Source of all values: a machine-learned model estimating the named method's output, not calculations or measurements. Some random noise has been added.

Method: surrogate r2SCAN; property: best-site segregation energy (interface minus semiconductor interior); structure: Ta at an interstitial site at the SiGe(001) face beneath a layer of HfSi2 (remark: an idealized interface); value: -2.3 eV.
Q: What is the surrogate r2SCAN bulk-to-interface transfer energy (dopant energy at the best interface site minus that in the semiconductor) for an extra Na atom between lattice sites at the Nb3Ga (relaxed from COD 1522559)/Si(111) interface (remark: an idealized interface)? A: -1.5 eV.
Result for substitutional Sn where Pb (fcc) meets Ge(001) (remark: an idealized interface), surrogate r2SCAN level, segregation energy (final minus initial energy as the dopant leaves the semiconductor interior for the best interface site): -0.3 eV.
The segregation energy (dopant energy at the best interface site minus that inside the semiconductor) that surrogate r2SCAN assigns to the N_i defect at the interface of Ni3Ge on Ge(001) (remark: an idealized interface) is about -1.78 eV.
The short answer is that the surrogate r2SCAN dopant segregation energy (best interface site relative to the semiconductor interior, negative if the interface is preferred) for the W_i defect at the buried interface of W-covered Ge(111) (remark: an idealized interface) is -3.87 eV.
